Estimates, from a fitted model

# ML-estimated highest Γ-point phonon frequency [cm⁻¹]; ML-estimated tensile modulus [gigapascals]; ML-estimated enthalpy of formation ΔH_f [eV/atom]; ML-estimated bulk modulus K [GPa]
Ca2LaSbSe6, 240, 58, -1.53, 49.2
Rh0.8Nb0.2, 230, 360, -0.35, 264
IKO6Sr2, 720, 100, -2.05, 82
SnZn2, 160, 66, -0.01, 57
FFeGeSr, 330, 90, -1.73, 70
LuMgO3, 660, 220, -3.32, 162
Co2.2Pt0.8O4, 660, 170, -1.16, 197
CuK2O8W2, 980, 69, -2.10, 54
O5Y2Zn2, 650, 150, -2.97, 142
BaZr0.97Ti0.03Ge3O9, 920, 120, -2.58, 99
Na0.7Ag0.3Cl, 190, 32, -1.68, 29.1
BaH9Mn, 2000, 47, -0.18, 27.2
SrTe2, 170, 51, -1.29, 36.4
BaC7N10, 2300, 30, 0.12, 24.9
SrH3CO3, 3500, 45, -1.55, 35.1
Fe3H2Li3O17P4, 1800, 120, -2.21, 81
CaNb2Cu3O9, 840, 130, -2.17, 104
Hf2O7Sr3, 740, 200, -3.61, 145
BiCl6KRb2, 260, 20, -1.75, 15.9
As2Rb, 290, 21, -0.43, 16.7
Rb1.8Na0.2PtBr4, 230, 17, -1.36, 12.3
CaGe3O9Zr, 910, 120, -2.60, 123
B4Ga3O12Rh, 1400, 220, -2.28, 181
MgO5Zr2, 750, 210, -3.62, 156
NdFeAsS, 320, 110, -1.32, 83
Mn0.78Co0.22CO3 [R-3c], 1500, 110, -1.75, 110
Au2Br9Cs3, 250, 14, -1.04, 11.8
Co2ITb2, 250, 72, -0.68, 56
LiBr0.52Cl0.48 [Fm-3m], 220, 45, -1.96, 30.1
Na2FePtS4, 380, 39, -0.81, 40.5
CuO4Tb2, 570, 180, -3.01, 147
TmZnGaO4 [R-3m], 690, 170, -2.78, 160